# Neural-network predictions (not simulated directly)

[ML-DFT-HSE06] In₂Ga₂SiTe₄ (space group No. 81): clamped-ion dielectric permittivity ε(∞) = 10
[ML-r2SCANh] Be₄SeI₃Br₁₁ (space group No. 3): clamped-ion dielectric permittivity ε(∞) = 3.5